Task: estimate the ML-r²SCAN with HSE06's shift result for a-Si0.27Te0.2Se0.53 (remark: a learned potential made the glass; this method failed a lab check).
Answer: predicted Tauc gap 1.60 eV

Task: estimate the ML-r²SCAN with HSE06's shift result for amorphous Y39N35Nb26 oxide (remark: a learned potential made the glass; this method failed a lab check).
Answer: predicted Tauc gap 4.19 eV

Q: What does ML-r²SCAN with HSE06's shift give for a-Si0.6Al0.22P0.18O1.98 (remark: a learned potential made the glass; this method failed a lab check)?
A: The predicted Tauc gap is 7.24 eV.

Task: estimate the ML-r²SCAN with HSE06's shift result for a-Al0.57Si0.37Hf0.06O1.71 (remark: a learned potential made the glass; this method failed a lab check).
Answer: predicted Tauc gap 6.21 eV

Q: What does ML-r²SCAN with HSE06's shift give for a-In0.41Te0.52Se0.07 (remark: a learned potential made the glass; this method failed a lab check)?
A: The predicted Tauc gap is 0.91 eV.

Q: What does ML-r²SCAN with HSE06's shift give for amorphous Si57Ge30B13 oxide (remark: a learned potential made the glass; this method failed a lab check)?
A: The predicted Tauc gap is 6.04 eV.

Q: What does ML-r²SCAN with HSE06's shift give for amorphous silicon aluminum magnesium boron oxynitride (Al/(Si+Al+Mg+B) = 0.15, Mg/(Si+Al+Mg+B) = 0.13, B/(Si+Al+Mg+B) = 0.11, N/(N+O) = 0.4) (remark: a learned potential made the glass; this method failed a lab check)?
A: The predicted Tauc gap is 5.27 eV.

Task: estimate the ML-r²SCAN with HSE06's shift result for a-Ga0.1Ge0.17Te0.46S0.27 (remark: a learned potential made the glass; this method failed a lab check).
Answer: predicted Tauc gap 0.76 eV

Task: estimate the ML-r²SCAN with HSE06's shift result for amorphous B49Mg27Si24 oxynitride with 43% N (remark: a learned potential made the glass; this method failed a lab check).
Answer: predicted Tauc gap 5.14 eV

Task: estimate the ML-r²SCAN with HSE06's shift result for amorphous Ge36P19Te45 (remark: a learned potential made the glass; this method failed a lab check).
Answer: predicted Tauc gap 0.39 eV

Q: What does ML-r²SCAN with HSE06's shift give for a-Si0.41As0.19Te0.4 (remark: a learned potential made the glass; this method failed a lab check)?
A: The predicted Tauc gap is 1.07 eV.

Q: What does ML-r²SCAN with HSE06's shift give for amorphous lanthanum scandium oxynitride (Sc/(La+Sc) = 0.08, N/(N+O) = 0.22) (remark: a learned potential made the glass; this method failed a lab check)?
A: The predicted Tauc gap is 3.01 eV.

Task: estimate the ML-r²SCAN with HSE06's shift result for a-As0.51Se0.35S0.14 (remark: a learned potential made the glass; this method failed a lab check).
Answer: predicted Tauc gap 1.50 eV

Task: estimate the ML-r²SCAN with HSE06's shift result for amorphous Si67Ca23Ba10 oxynitride with 35% N (remark: a learned potential made the glass; this method failed a lab check).
Answer: predicted Tauc gap 5.10 eV

Task: estimate the ML-r²SCAN with HSE06's shift result for amorphous tin calcium oxynitride (Ca/(Sn+Ca) = 0.28, N/(N+O) = 0.52) (remark: a learned potential made the glass; this method failed a lab check).
Answer: predicted Tauc gap 2.03 eV

Task: estimate the ML-r²SCAN with HSE06's shift result for a-Ba0.59Zr0.41O1.41 (remark: a learned potential made the glass; this method failed a lab check).
Answer: predicted Tauc gap 4.87 eV

Task: estimate the ML-r²SCAN with HSE06's shift result for amorphous silicon aluminum barium oxynitride (Al/(Si+Al+Ba) = 0.11, Ba/(Si+Al+Ba) = 0.09, N/(N+O) = 0.71) (remark: a learned potential made the glass; this method failed a lab check).
Answer: predicted Tauc gap 4.64 eV

Q: What does ML-r²SCAN with HSE06's shift give for amorphous silicon boron lead oxynitride (B/(Si+B+Pb) = 0.17, Pb/(Si+B+Pb) = 0.15, N/(N+O) = 0.49) (remark: a learned potential made the glass; this method failed a lab check)?
A: The predicted Tauc gap is 4.08 eV.

Q: What does ML-r²SCAN with HSE06's shift give for a-Ge0.13Sb0.14Te0.4Se0.33 (remark: a learned potential made the glass; this method failed a lab check)?
A: The predicted Tauc gap is 0.92 eV.

Task: estimate the ML-r²SCAN with HSE06's shift result for amorphous P73Pt27 oxynitride with 25% N (remark: a learned potential made the glass; this method failed a lab check).
Answer: predicted Tauc gap 3.93 eV

Task: estimate the ML-r²SCAN with HSE06's shift result for a-Ge0.22Si0.24Te0.07S0.47 (remark: a learned potential made the glass; this method failed a lab check).
Answer: predicted Tauc gap 1.47 eV

Task: estimate the ML-r²SCAN with HSE06's shift result for a-Si0.09Te0.91 (remark: a learned potential made the glass; this method failed a lab check).
Answer: predicted Tauc gap 0.59 eV

Task: estimate the ML-r²SCAN with HSE06's shift result for amorphous lead aluminum silicon oxynitride (Al/(Pb+Al+Si) = 0.44, Si/(Pb+Al+Si) = 0.11, N/(N+O) = 0.13) (remark: a learned potential made the glass; this method failed a lab check).
Answer: predicted Tauc gap 3.41 eV

Task: estimate the ML-r²SCAN with HSE06's shift result for a-Ge0.15Si0.29Se0.56 (remark: a learned potential made the glass; this method failed a lab check).
Answer: predicted Tauc gap 1.91 eV